Surrogate-model predictions for materials that may not exist (not first-principles results)

We ran ML-hybrid DFT (HSE06) on the Al$_{2}$Ni$_{3}$O$_{6}$ (101) surface [I4/mmm, No. 139] (from the bulk band edges) and found that its ionization potential is 6.30 eV. We ran ML-hybrid DFT (HSE06) on the (010) surface of Ca5Ge2P6 [Pbam] (from the bulk band edges) and found that its ionization potential is 2.35 eV. When the (114) surface of ZnCdSe2 [P-4m2] (from the bulk band edges) is calculated with ML-DFT (r2SCAN), the ionization potential is 5.89 eV. We ran ML-hybrid DFT (HSE06) on the (100) surface of Ba2ThS4 [Ama2] (from the bulk band edges) and found that its ionization potential is 5.05 eV. When the (100) surface of K6Zr2O7 [P21/c] (from the bulk band edges) is calculated with ML-hybrid DFT (HSE06), the ionization potential is 4.31 eV. We ran ML-DFT (r2SCAN) on the NbO$_{10}$ScTi$_{2}$Zn$_{2}$ (0001) surface [R-3, No. 148] (from the bulk band edges) and found that its ionization potential is 6.93 eV. We ran ML-r2SCAN+rVV10 on the Hg$_{3}$O$_{4}$Tl$_{2}$ (001) surface [C2/c, No. 15] (from the bulk band edges) and found that its ionization potential is 5.27 eV. When the O$_{3}$PbTi (100) surface [P2$_{1}$/m, No. 11] (from the bulk band edges) is calculated with ML-hybrid DFT (HSE06), the ionization potential is 5.65 eV.